# Estimates from a network trained on simulations for materials that may not exist (not calculations)

When amorphous S-Sb-Ge-P (31 at.% Sb, 24 at.% Ge and 11 at.% P, balance S) is calculated with ML-r2SCAN+rVV10 (remark: a learned potential made the glass), the elastic modulus (E) is 31.9 GPa.